tetragonal Rb2HfMoBr2F10 in I4/mmm
functional: ML-r²SCAN+rVV10 shifted to the HSE06 gap
Abbe number: 13.3

trigonal CsSrYCl6 in P312
functional: ML-r²SCAN+rVV10 shifted to the HSE06 gap
Abbe number: 44.5

triclinic C12H14N2Fe5 in P-1
functional: ML-r²SCAN+rVV10 shifted to the HSE06 gap
Abbe number: 11.6

rhombohedral CdS2O6F2 in R-3
functional: ML-r²SCAN+rVV10 shifted to the HSE06 gap
Abbe number: 79

Li8ScIn7Si4Se24 in Pm
functional: ML-r²SCAN shifted to the HSE06 gap
Abbe number: 10.7

Ag2Pb(SeO3)2 in P21/c
functional: ML-r²SCAN shifted to the HSE06 gap with spin–orbit coupling
Abbe number: 20.5

orthorhombic Fr2AgCoF6 in Immm
functional: ML-r²SCAN+U shifted to the HSE06 gap
Abbe number: 10.0

triclinic C20H16Cd2P10O16 in P1
functional: ML-r²SCAN+rVV10 shifted to the HSE06 gap
Abbe number: 26.0

Sr2SiS4 in Ama2
functional: ML-r²SCAN+rVV10 shifted to the HSE06 gap
Abbe number: 23.6

johachidolite CaAlB3O7
functional: ML-r²SCAN shifted to the HSE06 gap
Abbe number: 88

triclinic C11H16N2O2PtW in P-1
functional: ML-r²SCAN+rVV10 shifted to the HSE06 gap
Abbe number: 15.7

triclinic C15H12FP3O2 in P-1
functional: ML-r²SCAN+rVV10 shifted to the HSE06 gap
Abbe number: 22.6

monoclinic Sr2P6O17 in P21
functional: ML-r²SCAN shifted to the HSE06 gap
Abbe number: 83

triclinic C6H18ZnN4O12S2 in P-1
functional: ML-r²SCAN+rVV10 shifted to the HSE06 gap
Abbe number: 56.6

monoclinic SrAl2W3O13 in P21
functional: ML-r²SCAN+rVV10 shifted to the HSE06 gap
Abbe number: 37.8

monoclinic PdO2 in C2/m
functional: ML-r²SCAN shifted to the HSE06 gap
Abbe number: 7.4

tetragonal PbBrF in P4/nmm
functional: ML-r²SCAN shifted to the HSE06 gap
Abbe number: 19.9

orthorhombic ZnAlLuO4 in Imma
functional: ML-r²SCAN shifted to the HSE06 gap
Abbe number: 48.0

orthorhombic C2H8CdCl2P4Se2 in Pmn21
functional: ML-r²SCAN+rVV10 shifted to the HSE06 gap
Abbe number: 20.0

Sn2SiO4 in P2
functional: ML-r²SCAN shifted to the HSE06 gap
Abbe number: 12.5

orthorhombic KAsV2O8 in Pnma
functional: ML-r²SCAN shifted to the HSE06 gap
Abbe number: 22.6

C10H12N4Se5S2Zn in C2/c
functional: ML-r²SCAN+rVV10 shifted to the HSE06 gap
Abbe number: 10.2

triclinic MgGaCO2 in P-1
functional: ML-r²SCAN+U shifted to the HSE06 gap
Abbe number: 18.8

triclinic MnPd3Sb2(PO4)6 in P1
functional: ML-r²SCAN+U shifted to the HSE06 gap
Abbe number: 9.8